| Crystal | Symmetry | Theory | CH3 adsorption energy (HSE06) [eV] |
|---|---|---|---|
| RuCuO3(010) surface | No. 62 | an ML model of the study of adsorption in HSE06 (starting from r²SCAN+rVV10's structures) | 0.1 |